# Estimates from a network trained on simulations for materials that may not exist

CuMgCr4S8 (F-43m)
functional: ML-DFT-r2SCAN
Fermi-level spin polarization: 97 %

Mn2NiIr (I-4m2, tetragonal)
functional: ML-DFT-r2SCAN
Fermi-level spin polarization: -9 %

LaRu2 (P6_3/mmc, hexagonal)
functional: ML-DFT-r2SCAN
Fermi-level spin polarization: -17 %

Yb3Ir3Zn8 (Immm)
functional: ML-DFT-r2SCAN
Fermi-level spin polarization: -21 %

NiCoGe (P4/nmm, tetragonal)
functional: ML-DFT-r2SCAN
Fermi-level spin polarization: -34 %

MnCu5Sn2 (Amm2, orthorhombic)
functional: ML-DFT-r2SCAN
Fermi-level spin polarization: -7 %

Ba2CuSnO6 (Fm-3m, cubic)
functional: ML-r²SCAN+U
Fermi-level spin polarization: -8 %

Pb8MnGa7O24 (Pm-3m, cubic)
functional: ML-r²SCAN+U
Fermi-level spin polarization: 65 %